interface of Si$_{1-x}$Ge$_x$ (x = 0.1875) with Si$_{0.6875}$Ge$_{0.25}$Sn$_{0.0625}$ grown on Ge(001) / ML-HSE06 + spin-orbit coupling (remark: this method failed a lab check) / barrier height for electrons going from Si$_{0.8125}$Ge$_{0.1875}$ to Si$_{0.6875}$Ge$_{0.25}$Sn$_{0.0625}$: 0.2 eV
interface of In$_x$Ga$_{1-x}$P (x = 0.5) with GaAs$_{1-x}$P$_x$ (x = 0.8125) grown on In$_{0.75}$Al$_{0.25}$As(001) / ML-HSE06 + spin-orbit coupling (remark: this method failed a lab check) / barrier height for electrons going from In$_{0.5}$Ga$_{0.5}$P to GaAs$_{0.1875}$P$_{0.8125}$: -0.1 eV
Si0.875Sn0.125/Si0.96875Ge0.03125 on Si0.21875Ge0.78125(001) / ML-HSE06 + spin-orbit coupling (remark: this method failed a lab check) / barrier height for electrons going from Si$_{0.875}$Sn$_{0.125}$ to Si$_{0.96875}$Ge$_{0.03125}$: -0.3 eV
interface of Al$_x$Ga$_{1-x}$As (x = 0.4375) with Si$_{1-x}$Ge$_x$ (x = 0.0625) grown on GaAs(001) / ML-HSE06 + spin-orbit coupling (remark: this method failed a lab check) / barrier height for electrons going from Al$_{0.4375}$Ga$_{0.5625}$As to Si$_{0.9375}$Ge$_{0.0625}$: -0.9 eV
interface of InAs$_{1-x}$P$_x$ (x = 0.875) with In$_{0.1875}$Al$_{0.8125}$As$_{0.75}$Sb$_{0.25}$ grown on InP(110) / ML-HSE06 + spin-orbit coupling (remark: this method failed a lab check) / barrier height for electrons going from InAs$_{0.125}$P$_{0.875}$ to In$_{0.1875}$Al$_{0.8125}$As$_{0.75}$Sb$_{0.25}$: 0.7 eV
Zn0.5625Mg0.4375S/Zn0.3125Cd0.6875S on Ge(110) / ML-HSE06 + spin-orbit coupling (remark: this method failed a lab check) / barrier height for electrons going from Zn$_{0.5625}$Mg$_{0.4375}$S to Zn$_{0.3125}$Cd$_{0.6875}$S: -0.8 eV
interface of Cd$_x$Mg$_{1-x}$Te (x = 0.5) with Cd$_x$Mg$_{1-x}$Te (x = 0.75) grown on MgTe(001) / ML-HSE06 + spin-orbit coupling (remark: this method failed a lab check) / barrier height for electrons going from Cd$_{0.5}$Mg$_{0.5}$Te to Cd$_{0.75}$Mg$_{0.25}$Te: -0.3 eV
Hg0.5Zn0.5Se/InAs0.75Sb0.25 on InAs(001) / ML-HSE06 + spin-orbit coupling (remark: this method failed a lab check) / barrier height for electrons going from Hg$_{0.5}$Zn$_{0.5}$Se to InAs$_{0.75}$Sb$_{0.25}$: 0.1 eV
interface of In$_{0.125}$Al$_{0.8125}$Ga$_{0.0625}$As$_{0.875}$Sb$_{0.125}$ with GaAs$_{1-x}$Sb$_x$ (x = 0.1875) grown on InP(001) / ML-HSE06 + spin-orbit coupling (remark: this method failed a lab check) / barrier height for electrons going from In$_{0.125}$Al$_{0.8125}$Ga$_{0.0625}$As$_{0.875}$Sb$_{0.125}$ to GaAs$_{0.8125}$Sb$_{0.1875}$: -0.5 eV
interface of InAs$_{1-x}$P$_x$ (x = 0.5625) with InP grown on AlAs$_{0.625}$Sb$_{0.375}$(110) / ML-HSE06 + spin-orbit coupling (remark: this method failed a lab check) / barrier height for electrons going from InAs$_{0.4375}$P$_{0.5625}$ to InP: 0.2 eV
Al0.125Ga0.875As/In0.375Al0.5625Ga0.0625As0.125P0.875 on GaAs(001) / ML-HSE06 + spin-orbit coupling (remark: this method failed a lab check) / barrier height for electrons going from Al$_{0.125}$Ga$_{0.875}$As to In$_{0.375}$Al$_{0.5625}$Ga$_{0.0625}$As$_{0.125}$P$_{0.875}$: 0.0 eV
Si0.46875Ge0.53125/Si0.96875Ge0.03125 on GaAs0.375P0.625(110) / ML-HSE06 + spin-orbit coupling (remark: this method failed a lab check) / barrier height for electrons going from Si$_{0.46875}$Ge$_{0.53125}$ to Si$_{0.96875}$Ge$_{0.03125}$: -0.3 eV